Please note that all values here are machine-learned estimates of the indicated method's results, not actual calculations or measurements. Some random noise has been added.

Estimated complex binding energy (sum of the two neutral formation energies minus that of the neutral pair) for Cu occupying one Ge site as a nearest neighbour of Cu substituting for Si in SiGe (ML-predicted HSE06): 0.4 eV.
Entry for an interstitial Sc atom at the plane of contact between TiAl3 (D022) and Si(111) (remark: an idealized interface): ML-predicted r2SCAN best-site segregation energy (interface minus semiconductor interior) = about -2.0 eV.
We consider one H atom adsorbed on the sheet adjacent to substitutional Ta on the Mo site in monolayer MoS2, for which the ML-predicted HSE06 binding energy (neutral pair relative to its separate neutral parts, positive if bound) is 1.9 eV.
With ML-predicted r2SCAN, the interfacial segregation energy (energy at the preferred interface site, taking the semiconductor interior as zero) for an interstitial H atom at the Pt7Cu (relaxed from COD 9017665)/SiGe(110) interface (remark: an idealized interface) is -1.71 eV.
Estimated relaxed separation work for Pb(111) on B-ended aluminium diboride-type VB2(0001) with 2.9 atoms/nm² of Cr between them (remark: not checked against measurements) (ML-predicted r2SCAN): 1.4 J/m2.
Applied to the ReSi (relaxed from COD 4124670)/Si(111) heterointerface hosting interstitial Cr (remark: an idealized interface), ML-predicted r2SCAN gives the segregation energy (energy change on moving the dopant from inside the semiconductor to its most stable interface site) as -1.7 eV.
Our ML-predicted HSE06 estimate of the binding energy (energy released when two neutral defects form a neutral pair) for substitutional Na on the Zn site immediately neighbouring the Re_Zn substitutional defect in wurtzite ZnO is 3.4 eV.
According to ML-predicted HSE06, the stepwise interstitial binding energy for a single SbV defect in Si (Fd-3m) after capturing the Pt_i defect (remark: all defects neutral) equals 3.95 eV.
The predicted interface segregation energy for As at a site normally held by Si sitting between the Ta2AlC (MAX phase) film and the Si(001) surface (remark: an idealized interface), using ML-predicted r2SCAN, is about -0.5 eV.
The ML-predicted r2SCAN+rVV10 value of the relaxed adhesion energy (work per area to split the interface, minimized over which surface keeps the impurity) for a layer of Ru(0001) on a substrate of B-ended aluminium diboride-type VB2(0001) with a sheet density of 3.7e14 O atoms per cm² sandwiched between them (remark: this method has passed no lab check, and failed one on pairs that react) is 2.5 J/m².
